Machine-learning estimates, not calculations

According to surrogate r2SCAN+rVV10, cubic Co2FeAl(111) covered by hexagonal WC(10-11) has a work of separation (WoS) of 4.56 J/m2.

At the surrogate r2SCAN+rVV10 level, P63/mcm Zr5Ge3(0001) on R-3m Ti5Al2C3(0001) shows a work of separation (WoS) of 3.72 J/m2.

At the surrogate r2SCAN+rVV10 level, R-3m Ti8C5(01-12) on I-42d CuAlTe2(110) (remark: this method failed a lab check: work of separation) shows a work of separation (WoS) of 1.79 J/m2.

According to surrogate r2SCAN+rVV10, orthorhombic Bi2Al4O9(010) covered by tetragonal V3B2(100) (remark: this method failed a lab check: work of separation) has a work of separation (WoS) of 2.36 J/m2.

According to surrogate r2SCAN+rVV10, I4/mmm HfH2(101) on Pm-3m K3OI(100) (remark: this method failed a lab check: work of separation) has a work of separation (WoS) of 1.01 J/m2.

According to surrogate r2SCAN+rVV10, tetragonal TaNi2(001) covered by tetragonal Pt2Si(100) has a work of separation (WoS) of 3.87 J/m2.

According to surrogate r2SCAN+rVV10, 6H SiC(0001)A covered by hexagonal Ti(0001) (remark: this method failed a lab check: work of separation) has a work of separation (WoS) of 5.39 J/m2.

According to surrogate r2SCAN+rVV10, orthorhombic IrGe(001) covered by cubic Pt(110) has a work of separation (WoS) of 3.45 J/m2.

At the surrogate r2SCAN+rVV10 level, the Ir(001)–Si-terminated Mo3Si(110) interface (remark: this method has passed no lab check, and failed one on pairs that react) shows an interfacial cleavage energy of 5.15 J/m2.

According to surrogate r2SCAN+rVV10, Pnnm Zr2Se(100) on Pm-3m LaAlO3(110) (remark: this method failed a lab check: work of separation) has a work of separation (WoS) of 1.21 J/m2.

At the surrogate r2SCAN+rVV10 level, cubic YNiBi(100) covered by cubic KBr(100) shows a work of separation (WoS) of 0.66 J/m2.

According to surrogate r2SCAN+rVV10, monoclinic InTaO4(010) covered by rhombohedral B6P(10-11) has a work of separation (WoS) of 2.11 J/m2.

At the surrogate r2SCAN+rVV10 level, cubic Mg2Sn(111) covered by cubic Ge(111) shows a work of separation (WoS) of 1.22 J/m2.

At the surrogate r2SCAN+rVV10 level, Pm-3m TmIn3(110) on P-62m Pt2Ge(10-11) shows a work of separation (WoS) of 3.17 J/m2.

According to surrogate r2SCAN+rVV10, cubic VIr3(100) covered by cubic ZrMo2(111) has a work of separation (WoS) of 6.15 J/m2.

According to surrogate r2SCAN+rVV10, trigonal Ti6O(10-10) covered by orthorhombic Ag3Sn(100) has a work of separation (WoS) of 3.21 J/m2.